According to ML-DFT-r2SCAN, the (112) surface of SrYAgTe2Se (Cmcm) has an ionization potential (IP) of 4.83 eV.
At the ML-DFT-r2SCAN level, the (0001) facet of HgZrO<sub>3</sub> (R-3, no. 148) shows an ionization potential (IP) of 6.36 eV.
According to ML-DFT-r2SCAN, K<sub>3</sub>YV<sub>2</sub>O<sub>8</sub> (Pmc2<sub>1</sub>, no. 26) (remark: without LO-TO splitting) has a highest optical phonon frequency at Γ of 942 cm-1.
According to an ML model of the study of adsorption in HSE06 (starting from r2SCAN's structures), the NaCo2Se4(0001) surface (R-3m) has a F adsorption energy (HSE06) of 0.99 eV.
At the ML-DFT-r2SCAN level, CaYAgSe3 (C2/m) shows a formation energy per atom of -1.70 eV atom⁻¹.
According to ML-DFT-r2SCAN, the (213) facet of Ni<sub>2</sub>Ti<sub>2</sub>Cu (I4/mmm, no. 139) has a γ<sub>surf</sub> of 2.27 J/m².
According to ML-DFT-r2SCAN, CaPd<sub>2</sub>B<sub>2</sub> (I4/mmm, no. 139) (remark: without LO-TO splitting) has a highest optical phonon frequency at Γ of 710 cm-1.
At the ML-r2SCAN+rVV10 with HSE06 band edges level, ML SnO/ZrTe<sub>2</sub> (remark: this method failed a lab check) shows a Schottky barrier height for electrons of 2.71 eV.
At the ML-DFT-HSE06 level, SrNbVO<sub>6</sub> (P3, no. 143) shows an ε<sub>∞</sub> of 4.07.
At the ML-DFT-r2SCAN level, the (100) facet of CaRh<sub>3</sub>As<sub>2</sub> (C2/m, no. 12) shows a γ<sub>surf</sub> of 1.31 J/m².
According to ML-DFT-r2SCAN, potassium cadmium trifluoride (Pnma, no. 62) has an effective mass of electrons of 0.52 m0.
According to ML-DFT-r2SCAN, Sr<sub>3</sub>Ca<sub>4</sub>Ag<sub>4</sub> (Immm, no. 71) has a predicted electronic band gap of 0.00 eV.
According to ML-DFT-r2SCAN, YTaPtBi<sub>2</sub> (I-4m2, no. 119) has a formation energy per atom of -0.41 eV atom⁻¹.
At the ML-DFT-HSE06 level, non-crystalline silicon magnesium oxide (Mg/(Si+Mg) = 0.24) (remark: a learned potential made the glass) shows a predicted band gap E<sub>g</sub> including band-tail states of 5.60 eV.
At the ML-DFT-r2SCAN level, the (110) surface of SrNiO2 (C2/c) shows a γ<sub>surf</sub> of 0.81 J/m².
According to ML-DFT-r2SCAN, Sc6Mn6Sn3GePt2 (R3m) has a predicted electronic band gap of 0.00 eV.
At the ML-r2SCAN+rVV10 level, Sn<sub>4</sub>GeS<sub>6</sub> (Cc, no. 9) (calculated at 300 K) shows a κ<sub>L</sub> (isotopically pure) of 0.65 W/m·K.
According to ML-r2SCAN+rVV10, non-crystalline Sb–Te–Se (8 at.% Sb, 79 at.% Te and 13 at.% Se) (remark: a learned potential made the glass) has a density of 5.67 g/cc.
At the ML-r2SCAN+rVV10 level, the (0001) facet of NiHfBr<sub>6</sub> (P-31c, no. 163) shows an ionization potential (IP) of 7.09 eV.
According to ML-DFT-HSE06, the (0001) facet of AlGa<sub>3</sub>As<sub>12</sub>S<sub>24</sub> (R-3, no. 148) (from the bulk band edges) has an ionization potential (IP) of 6.08 eV.
At the ML-DFT-r2SCAN level, KSmP<sub>2</sub>Se<sub>6</sub> (P2<sub>1</sub>, no. 4) shows a G-modulus of 11.0 GPa.
At the ML-DFT-r2SCAN level, MgGa<sub>2</sub>Rh<sub>2</sub> (P4/mbm, no. 127) shows a plasma energy of 4.87 eV.
At the ML-DFT-r2SCAN level, the (109) surface of NaGa4 (I4/mmm) shows a γ<sub>surf</sub> of 0.67 J/m².
At the ML-DFT-r2SCAN level, Ca<sub>3</sub>Ti<sub>3</sub>C<sub>2</sub> (Immm, no. 71) shows a bulk modulus B of 51.6 GPa.